# Properties predicted by machine learning for materials that may not exist (not first-principles results)

Q: What does ML-r²SCAN give for LaY8Al8Ga7Au16 (space group I-4m2, no. 119)?
A: The estimated bandgap energy is 0.00 eV.

Q: What does ML-r²SCAN+rVV10 with HSE06 band edges give for cubic HfO2(110) on Ge(111)?
A: The VBO (HfO2 relative to Ge) is -3.88 eV.

Q: What does ML-r²SCAN+rVV10 give for amorphous Ge0.55Si0.25N0.2 (density 3.011 g/cm³) (remark: a learned potential made the glass)?
A: The formation energy per atom is 0.02 eV atom⁻¹.

Q: What does ML-r²SCAN+rVV10, quasi-harmonic to first order give for SrLa2O4 (space group Fd-3m, no. 227)?
A: The r²SCAN orientation-averaged coefficient of linear thermal expansion at 300 K is 6.5 ×10⁻⁶ K⁻¹.

Task: estimate the ML-r²SCAN result for dilute-limit Sc incorporation in gallium (Ga) (space group I4/mmm, no. 139).
Answer: solution energy E_sol (elemental solute reference) -1.45 eV

Task: estimate the ML-r²SCAN result for amorphous Zr80Si20 oxynitride with 22% N (remark: a learned potential made the glass).
Answer: zero-frequency dielectric constant 21.6

Q: What does ML-r²SCAN with HSE06 band edges give for LaGe on AlGaN2(10-10) (remark: this method failed a lab check)?
A: The Schottky barrier height for electrons is 1.78 eV.

Q: What does ML-r²SCAN give for Tl dissolved in Ag at 450 K?
A: The segregation free energy at grain boundaries (ΔF_seg) is -0.27 eV.

Q: What does ML-r²SCAN+rVV10 with HSE06 band edges give for P4/mmm TaRu(101) on I41/amd HfSiO4(110) (remark: this method failed a lab check)?
A: The Schottky barrier height for electrons is 2.25 eV.

Task: estimate the ML-r²SCAN result for a neutral Pt monovacancy (V_Pt) in Lu2AlPt5Au2 (space group Pnma, no. 62) (Pt-rich).
Answer: ΔE_f 1.02 eV

Task: estimate the ML-r²SCAN+rVV10 with HSE06 band edges result for CdZnTe2(100) [zincblende (110)] on YCuO2(11-22), coincidence cell 2.
Answer: VBO (CdZnTe2 relative to YCuO2) 0.88 eV

Task: estimate the ML-r²SCAN result for amorphous SiO2/HfO2 with an oxide layer of 75% Ga and 25% Ba (remark: a learned potential made the glass; this method failed a lab check; the HfO2 is largely crystalline).
Answer: ΔV_th -0.409 V